Task: estimate the ML-r2SCAN with HSE06 band edges result for LaGe on diamond(001) (remark: this method failed a lab check).
Answer: φ_Bn 4.24 eV

Q: What does ML-RPBE give for the (20-21) surface of La5Ru19As12 (P-62m)?
A: The RPBE-calculated hydrogen adsorption energy ΔE_H* is -0.83 eV.

Q: What does ML-r2SCAN+rVV10 with HSE06 band edges give for PtTe₂/single-layer BiOBr (remark: this method failed a lab check)?
A: The φ_Bn is -0.28 eV.

Q: What does ML-r2SCAN+rVV10 with HSE06 band edges give for RuAl₂(001) on Sr₃SiO₅(101)?
A: The hole barrier from RuAl₂ into Sr₃SiO₅ is 3.62 eV.

Task: estimate the ML-r2SCAN+rVV10 result for the Va_Ta (q = 0) defect in TaTiTe₃ (C2, monoclinic) (Ta-rich limit).
Answer: formation energy 1.36 eV

Q: What does ML-DFT (r2SCAN) give for GdFe4As12 (P6/mmm)?
A: The elastic shear modulus is 88 GPa.

Q: What does ML-DFT (r2SCAN) give for TlAl₂SbSe₆ (C2/c, monoclinic)?
A: The m_e* is 0.84 m0.

Task: estimate the ML-DFT (r2SCAN) result for YPd₄In (Cmmm, orthorhombic).
Answer: elastic shear modulus 45.0 GPa

Task: estimate the ML model of a dielectric-dependent hybrid + SOC result for the junction between β-Al₀.₇₅Ga₁.₂₅O₃ and β-Al₀.₂₅In₀.₂₅Ga₁.₅O₃, (001) orientation, at the in-plane lattice constant of β-In₀.₂₅Ga₁.₇₅O₃ (remark: this method failed a lab check).
Answer: hole barrier from β-Al₀.₇₅Ga₁.₂₅O₃ into β-Al₀.₂₅In₀.₂₅Ga₁.₅O₃ -0.02 eV

Q: What does ML-DFT (r2SCAN) give for amorphous Al69Sr31 oxide (remark: a learned potential made the glass)?
A: The zero-frequency dielectric constant is 9.6.

Task: estimate the ML-r2SCAN+rVV10 result for Rb₆InTe₄Cl (P6₃mc, hexagonal).
Answer: m_e* 0.39 m0

Task: estimate the ML-DFT (r2SCAN) result for Na₁₂BaNb₃O₁₆ (R3m, rhombohedral).
Answer: B_0 60 GPa